Estimated by a model fitted to DFT

| formula | method | work of separation [J/m²] |
|---|---|---|
| hexagonal tungsten disulfide (0001) on a cubic zinc sulfide (100) substrate | ML-predicted r2SCAN+rVV10 | 0.32 |
| I4/mmm In(101) on P63/mmc Ru(0001) | ML-predicted r2SCAN+rVV10 | 3 |